## Rb3CdH5 [I4122, tetragonal]
ML-HSE results
predicted band gap: 4.12 eV

## NbO(PO4) [Cmcm, orthorhombic]
ML-evGW0 results
predicted band gap: 5.08 eV

## ordered In1.0625Al0.9375O3 [P-1, triclinic]
ML-HSE results
predicted band gap: 3.93 eV

## Cu6SnNb4O18 [R-3m, rhombohedral]
ML-HSE results
predicted band gap: 3.03 eV

## YFeMoO6 [P312]
ML-HSE results
predicted band gap: 3.03 eV

## CsNaCaSi4O10 [P-1, triclinic]
ML-HSE results
predicted band gap: 6.39 eV

## Ca7Sm8CrRe8H48 [F-43m]
ML-HSE results
remark: 4f levels left out
predicted band gap: 1.56 eV

## PRuIrTeSeS [P21]
ML-HSE results
predicted band gap: 1.24 eV

## LaHgBi2 [P4/mmm, tetragonal]
ML-HSE results
predicted band gap: 0.00 eV

## Rb2PaNbSe6 [Fm-3m, cubic]
ML-HSEsol results
predicted band gap: 0.50 eV

## YCu3O2F4 [P63/mmc, hexagonal]
ML-HSE results
predicted band gap: 0.00 eV

## Ba2OTe [Cmc21, orthorhombic]
ML-HSE results
predicted band gap: 2.71 eV

## LiNpBr6 [C2/m, monoclinic]
ML-HSE results
predicted band gap: 1.64 eV

## B20H20N10NiO2S4 [P-1, triclinic]
ML-HSE results
predicted band gap: 3.11 eV

## Na2WO2F4 [Pbcn, orthorhombic]
ML-HSE results
predicted band gap: 5.95 eV

## RbPd4F12 [R-3, rhombohedral]
ML-HSE results
predicted band gap: 0.18 eV